# Learned estimates of DFT results (not first-principles results)

P vacancy in KYP4O12 [P21] was studied in ML-hybrid DFT (HSE06) (remark: further charges may be stable), where its (+/0) thermodynamic transition level above the valence band edge equals 2.3 eV.

Substitutional N on the O site (NO) in MgO<sub>2</sub> [P-3m1] was studied in ML-r2SCAN+rVV10 with HSE06 band edges (remark: further charges may be stable), where its (+/0) thermodynamic transition level above the valence band edge equals 1.2 eV.

Substitutional Ce on the Lu site (CeLu) in BaLu<sub>2</sub>O<sub>4</sub> [Pnma] was studied in ML-hybrid DFT (HSE06) (remark: further charges may be stable), where its (+/0) thermodynamic transition level above the valence band edge equals 2.9 eV.

Within ML-r2SCAN with HSE06 band edges, N on O's site in Ba6SiNb4O18 [R-3m] (remark: further charges may be stable) is found to have a (+/0) thermodynamic transition level above the valence band edge of 1.4 eV.

Ga on In's site in In2Ga2O7 [C2/m] was studied in ML-r2SCAN with HSE06 band edges (remark: further charges may be stable), where its (+/0) thermodynamic transition level above the valence band edge equals 0.9 eV.

Sm on Hg's site in Cu2Si2HgPoTe4S4 [P21] was studied in ML-hybrid DFT (HSE06) (remark: further charges may be stable; 4f levels left out), where its (+/0) thermodynamic transition level above the valence band edge equals 1.0 eV.

Substitutional Si on the Ga site (SiGa) in BaGa<sub>4</sub>O<sub>7</sub> [Pmn2<sub>1</sub>] was studied in ML-hybrid DFT (HSE06) (remark: further charges may be stable), where its (+/0) thermodynamic transition level above the valence band edge equals 4.6 eV.

Substitutional Y on the Li site (YLi) in Li<sub>8</sub>N<sub>2</sub>Se [I4<sub>1</sub>md] was studied in ML-r2SCAN with HSE06 band edges (remark: further charges may be stable), where its (+/0) thermodynamic transition level above the valence band edge equals 2.9 eV.